Machine-learning estimates for real and hypothetical materials:

crystal & space group & case & theory & ΔE$_{ads}$(CO) at the RPBE level [eV] \\
\hline
HfSi2O6 & P42/mnm & (110) surface & ML-RPBE & -0.43 \\